crystal; method; remark; mass density [g/cm3]
a-Y22.4La17.6O60; ML-r²SCAN+rVV10; a learned potential made the glass; 5.59
amorphous Sn84In16 oxide; ML-r²SCAN+rVV10; a learned potential made the glass; 6.63
a-Zn32.5Ta8.1Zr2.1O57.2; ML-r²SCAN+rVV10; a learned potential made the glass; 6.39
a-Si25.7B7.2Li3.3O63.8; ML-r²SCAN+rVV10; a learned potential made the glass; 2.16
amorphous Si59Al19B12Zr10 oxynitride with 16% N; ML-r²SCAN+rVV10; a learned potential made the glass; 2.74
WMgBP metallic glass (atomic ratio W:Mg:B:P = 59:17:16:8); ML-DFT (r2SCAN); a learned potential made the glass; 12.91
a-Si20.5La11.8Al3.6O64.1; ML-r²SCAN+rVV10; a learned potential made the glass; 3.94
a-SiTeSe (atomic ratio Si:Te:Se = 20:23:57); ML-r²SCAN+rVV10; a learned potential made the glass; 4.05
a-InZnGeTe (atomic ratio In:Zn:Ge:Te = 26:10:28:36); ML-r²SCAN+rVV10; a learned potential made the glass; 5.79
amorphous Si48Zr31Ca21 oxide; ML-r²SCAN+rVV10; a learned potential made the glass; 3.45
a-Ge28.3Zr5O66.7; ML-r²SCAN+rVV10; a learned potential made the glass; 3.90
amorphous W64Hf18Ni18; ML-DFT (r2SCAN); a learned potential made the glass; 16.24
a-Zr21.83Ta9.31Ca0.96O67.9; ML-r²SCAN+rVV10; a learned potential made the glass; 6.29
a-Zr19.2Al9.1Hf6.6O65.2; ML-r²SCAN+rVV10; a learned potential made the glass; 5.86
Si₀.₅₂Zr₀.₂₇Nb₀.₂₁Ox glass; ML-r²SCAN+rVV10; a learned potential made the glass; 3.45
WSiP metallic glass (atomic ratio W:Si:P = 77:17:6); ML-DFT (r2SCAN); a learned potential made the glass; 16.03
CuSi metallic glass (atomic ratio Cu:Si = 67:33); ML-DFT (r2SCAN); a learned potential made the glass; 6.82
amorphous Zr36Hf29Ta24Nb11 oxide; ML-r²SCAN+rVV10; a learned potential made the glass; 7.10
amorphous Sb30Si8Te56Se6; ML-r²SCAN+rVV10; a learned potential made the glass; 5.42
amorphous Hf67N18Bi15 oxide; ML-r²SCAN+rVV10; a learned potential made the glass; 8.52
a-GeAsS (atomic ratio Ge:As:S = 32:13:55); ML-r²SCAN+rVV10; a learned potential made the glass; 3.25
amorphous Ni64Ti31B5; ML-DFT (r2SCAN); a learned potential made the glass; 7.35
amorphous Si76Na24 oxynitride with 50% N; ML-r²SCAN+rVV10; a learned potential made the glass; 2.68
a-InSbTeS (atomic ratio In:Sb:Te:S = 26:33:31:10); ML-r²SCAN+rVV10; a learned potential made the glass; 5.85
amorphous Ge88Hf12 oxide; ML-r²SCAN+rVV10; a learned potential made the glass; 4.23
a-Zn25.2In10.4Hf7.8O56.5; ML-r²SCAN+rVV10; a learned potential made the glass; 6.82
ZrCu metallic glass (atomic ratio Zr:Cu = 55:45); ML-DFT (r2SCAN); a learned potential made the glass; 7.28
a-Zn35.4W4.4Ge3.9O56.3; ML-r²SCAN+rVV10; a learned potential made the glass; 5.77
a-NiYSiB (atomic ratio Ni:Y:Si:B = 49:9:10:32); ML-DFT (r2SCAN); a learned potential made the glass; 6.67
amorphous Ta52Hf23C18Si7 oxide; ML-r²SCAN+rVV10; a learned potential made the glass; 6.78
a-Zn28.2Mg14.6Ga5.8O51.5; ML-r²SCAN+rVV10; a learned potential made the glass; 4.71
BaTiMgB metallic glass (atomic ratio Ba:Ti:Mg:B = 62:31:5:2); ML-DFT (r2SCAN); a learned potential made the glass; 4.27